Surrogate-model predictions

Crystal  Method  Remark  W_sep [J/m2]
P-6m2 MoC(11-20) on Im-3m Ta(100)  ML-estimated r2SCAN+rVV10  -  4.89
hexagonal NbAu2(11-20) grown on tetragonal AgAlSe2(110)  ML-estimated r2SCAN+rVV10  this method failed a lab check: work of separation  1.69
β-Ta2N(0001) grown on bcc Cs(110)  ML-estimated r2SCAN+rVV10  -  1.54
D88 Ti5Si3(0001) grown on cubic ZnS(111)A  ML-estimated r2SCAN+rVV10  this method failed a lab check: work of separation  2.34
hexagonal LaGa2(0001) grown on tetragonal TiGa3(001)  ML-estimated r2SCAN+rVV10  -  2.49
cubic ZrN(100) grown on CrB-type NiB(010)  ML-estimated r2SCAN+rVV10  -  2.32
Fm-3m BaSe(100) on Pbam Ca2SnO4(010)  ML-estimated r2SCAN+rVV10  -  0.86
α-Tl(10-10) grown on orthorhombic PtGe(011)  ML-estimated r2SCAN+rVV10  -  1.42
β-Mg2Si(111) grown on orthorhombic SrZnO2(100)  ML-estimated r2SCAN+rVV10  -  1.3
L21 Co2MnSn(110) grown on orthorhombic PtSi(101)  ML-estimated r2SCAN+rVV10  -  3.06
hexagonal Ta2AlC(0001) grown on 6H SiC(0001)B  ML-estimated r2SCAN+rVV10  this method failed a lab check: work of separation  5.57
hexagonal Sr(0001) grown on hexagonal Tm(10-11)  ML-estimated r2SCAN+rVV10  -  1.41
cubic SrPd2(111) grown on orthorhombic FeAl3Si2(110)  ML-estimated r2SCAN+rVV10  -  2.23
C2/c SnNb2O6(100) on C2/c Ta2O5(100)  ML-estimated r2SCAN+rVV10  -  0.2
orthorhombic CaTi2O4(021) grown on tetragonal TiH2(101)  ML-estimated r2SCAN+rVV10  -  2.53
P63mc CdBr2(0001) on Fd-3m ZnRh2O4(110)  ML-estimated r2SCAN+rVV10  -  0.87